Machine-learning estimates, not calculations

m-HfO2, Nb-on-Hf substitution adjacent to an interstitial Fe atom | ML-estimated DFT-HSE06 (remark: shallow levels aren't counted) | E(4+/3+) - E_VBM 1.53 eV
monoclinic Ga2O3, interstitial Co atom adjacent to a native O interstitial | ML-estimated DFT-HSE06 | pair binding energy for neutral defects (isolated defects minus complex) 2.38 eV
beta-Si3N4, La-on-Si substitution adjacent to an interstitial Li atom | ML-DFT-HSE06 (remark: shallow levels aren't counted) | E(0/2-) - E_VBM 5.18 eV
cubic GaSb, Li-on-Ga substitution adjacent to a Ti-on-Ga substitution | ML-estimated DFT-HSE06 | pair binding energy for Fermi energy at mid-gap (isolated defects minus complex) 0.46 eV
wurtzite ZnO in P63mc, Ba on Zn's site next to interstitial C | estimated DFT-HSE06 (remark: shallow levels aren't counted) | E(2+/+) - E_VBM 1.13 eV
alpha-Al2O3 in R-3c, Sr on Al's site next to interstitial H | ML-DFT-HSE06 | pair binding energy for neutral defects (isolated defects minus complex) 5.91 eV
ordered Hf0.5Zr0.5O2 in Pc, Be-on-Zr substitution adjacent to an Y-on-Hf substitution, atomically ordered alloy | ML-estimated DFT-HSE06 | pair binding energy for (Be(Zr)–Y(Hf))[3-] from Be(Zr)[2-] + Y(Hf)[-] (isolated defects minus complex) -0.03 eV
diamond cubic Si in Fd-3m, Au on Si's site next to vanadium (V, which isn't a vacancy) on Si's site | ML-DFT-HSE06 | pair binding energy for neutral defects (isolated defects minus complex) 1.39 eV
cubic BAs, native B interstitial adjacent to an interstitial F atom | estimated DFT-HSE06 (remark: shallow levels aren't counted) | E(2+/0) - E_VBM 0.04 eV
ZB InP, Zr-on-In substitution adjacent to an interstitial vanadium atom | estimated DFT-HSE06 | pair binding energy for (Zr(In)–vanadium(i))[3+] from Zr(In)[+] + vanadium(i)[2+] (isolated defects minus complex) -0.49 eV
2H-MoS2, Ti-on-Mo substitution adjacent to an interstitial Fe atom | estimated DFT-HSE06 | pair binding energy for Fermi energy at the conduction band edge (isolated defects minus complex) 0.97 eV
4H-SiC, N-on-Si substitution adjacent to a Ti-on-C substitution | surrogate DFT-HSE06 | pair binding energy for (N(Si)–Ti(C))[-] from N(Si)[-] + Ti(C)[0] (isolated defects minus complex) 2.36 eV